compound & symmetry & system & theory & remark & (0/-) thermodynamic transition level above the valence band edge [eV] \\
\hline
triclinic Bi25GaO39 & P1, triclinic & substitutional Cr on the Ga site & ML-r²SCAN with HSE06 band edges & further charges may be stable & 3.0 \\